SrCl2(111) [Fm-3m]/SnF4(001) [I4/mmm]
functional: ML-r2SCAN+rVV10 with HSE06 band edges
valence band offset E_v(SrCl2) − E_v(SnF4): 4.1 eV

Sb2Se3(100) [Pnma]/SrTiO3(100) [Pm-3m], lattice match 2
functional: ML-r2SCAN+rVV10 with HSE06 band edges
valence band offset E_v(Sb2Se3) − E_v(SrTiO3): 1.4 eV

InAs(110) [F-43m]/BaCu2Se2(100) [Pnma]
functional: ML-r2SCAN+rVV10 with HSE06 band edges
valence band offset E_v(InAs) − E_v(BaCu2Se2): 0.1 eV

F-43m InP(111)B on P-4m2 AlGaAs2(112) [zincblende (110)]
functional: ML-r2SCAN+rVV10 with HSE06 band edges
valence band offset E_v(InP) − E_v(AlGaAs2): -0.1 eV

P212121 ZnO2H2(101) on R3m MoS2(0001)
functional: ML-r2SCAN+rVV10 with HSE06 band edges
valence band offset E_v(ZnO2H2) − E_v(MoS2): -1.6 eV

InGaP2(001) [P-4m2] [zincblende (100)]/Ba3P2O8(0001) [R-3m]
functional: ML-r2SCAN+rVV10 with HSE06 band edges
valence band offset E_v(InGaP2) − E_v(Ba3P2O8): 3.0 eV

P42/mnm GeO2(100) on Pm-3m BaSnO3(110), fit 2
functional: ML-r2SCAN+rVV10 with HSE06 band edges
valence band offset E_v(GeO2) − E_v(BaSnO3): 0.0 eV

P-3m1 Nd2O2S(0001) on C2/c Ta2O5(100)
functional: ML-r2SCAN+rVV10 with HSE06 band edges
remark: 4f levels left out
valence band offset E_v(Nd2O2S) − E_v(Ta2O5): 1.4 eV

ZnSe(110) [F-43m]/CdCN2(01-12) [R-3m]
functional: ML-r2SCAN+rVV10 with HSE06 band edges
valence band offset E_v(ZnSe) − E_v(CdCN2): 0.5 eV

TiNb3O6(10-11) [R-3]/PbTi3O7(001) [P2_1/m]
functional: ML-r2SCAN+rVV10 with HSE06 band edges
valence band offset E_v(TiNb3O6) − E_v(PbTi3O7): 1.7 eV

KH(110) [Fm-3m]/RbLaO2(10-14) [R-3m]
functional: ML-r2SCAN+rVV10 with HSE06 band edges
valence band offset E_v(KH) − E_v(RbLaO2): 0.0 eV

GaN(110) [F-43m]/SbI3(10-11) [R-3]
functional: ML-r2SCAN+rVV10 with HSE06 band edges
valence band offset E_v(GaN) − E_v(SbI3): -0.4 eV

Pnma YF3(111) on Pmc21 InGaN2(100) [wurtzite (11-20)]
functional: ML-r2SCAN+rVV10 with HSE06 band edges
valence band offset E_v(YF3) − E_v(InGaN2): -4.8 eV

KBr(100) [Fm-3m]/GaN(10-10) [P6_3mc], lattice match 2
functional: ML-r2SCAN+rVV10 with HSE06 band edges
valence band offset E_v(KBr) − E_v(GaN): -1.5 eV

GaSb(110) [F-43m]/GaP(110) [F-43m]
functional: ML-r2SCAN+rVV10 with HSE06 band edges
valence band offset E_v(GaSb) − E_v(GaP): 0.8 eV

SrMg2Bi2(10-11) [P-3m1]/Ca2Si(001) [Pnma]
functional: ML-r2SCAN+rVV10 with HSE06 band edges
valence band offset E_v(SrMg2Bi2) − E_v(Ca2Si): -0.2 eV